These calculated values have been blurred a little, so none is exact

{"compound": "θ-Al2O3", "system": "Ga(i) in the +1 charge state", "method": "approximate HSE06", "hopping barrier for long-range diffusion (along [0 1 0]) [eV]": 0.49}
{"compound": "In0.5Ga0.5As, with In and Ga in alternate (001) planes (the real alloy is mostly random)", "system": "C on As's site next to Si on Ga's site", "method": "approximate HSE06", "remark": "C_As–Si_Ga(0) can rearrange into a lower defect", "binding energy for all-neutral constituents [eV]": 1.37}
{"compound": "4H-SiC", "space_group": "P6₃mc", "system": "substitutional vanadium on the silicon site complexed with substitutional boron on the silicon site", "method": "approximate HSE06 hybrid DFT", "binding energy (positive if they attract) (B_Si(-1) + vanadium_Si(0) → B_Si–vanadium_Si(-1)) [eV]": -0.09}
{"compound": "La2O3", "space_group": "P-3m1", "system": "H interstitial carrying total charge +1, hexagonal", "method": "approximate HSE06", "migration energy (within the (0 0 1) plane) [eV]": 0.03}